Estimated by a model fitted to DFT

When the complex formed by a S substitutional on C and a vanadium substitutional on C in beta-SiC is calculated with ML-estimated HSE06 (remark: shallow levels aren't counted), the trap depth E_c − E_t (3+/2+) is 1.15 eV. When interstitial Cr with the Co_i defect as its nearest neighbour in θ-Al2O3 is calculated with surrogate HSE06, the complex binding energy for total charge +1 is 0.7 eV. We ran surrogate r2SCAN on mobile interstitial Au with charge +1 in GaSb [F-43m] (zinc-blende) and found that its kinetic barrier to long-range diffusion is 0.36 eV. We ran ML-predicted HSE06 on gallium substituting for phosphorus beside a B_In substitution in zinc-blende InP and found that its binding energy with the Fermi level at mid-gap is 0.68 eV. When a beryllium interstitial beside a beryllium atom occupying a zinc site in zinc-blende ZnS [F-43m] is calculated with ML-estimated HSE06, the fixed-charge binding energy for Be_Zn(0) + Be_i(0) → Be_Zn–Be_i(0) is 0.58 eV. When the I_O-K_i complex in α-quartz SiO2 [P3221] is calculated with ML-HSE06, the binding energy of the neutral pair is 3.21 eV. We ran ML-estimated r2SCAN on mobile interstitial Ta [+3] in CaF2 [Fm-3m] (fluorite-type) and found that its migration barrier is 2.29 eV. We ran ML-estimated r2SCAN on diffusing Sr interstitials in charge state +2 in HfO2 (monoclinic) and found that its long-range migration barrier is 2.56 eV. When a Cr_i interstitial beside In in place of one Ga atom in wurtzite GaN is calculated with ML-predicted HSE06 (remark: shallow levels aren't counted), the +2/+1 charge-state transition energy above the VBM is 1.66 eV. When the interstitial F atom, q = +1 in orthorhombic Si2N2O is calculated with estimated r2SCAN, the energy barrier for diffusion (excluding formation) is 1.38 eV. When Ca on In's site next to P on O's site in bixbyite In2O3 is calculated with ML-estimated HSE06 (remark: shallow levels aren't counted), the +4/+2 charge-state transition energy above the VBM is 1.79 eV. We ran estimated HSE06 on one Mo atom in place of a host W atom directly beside the Ge-on-W substitution in bulk 2H-WS2 (remark: shallow levels aren't counted) and found that its energy of the 0/-1 transition above the valence band top is 0.24 eV.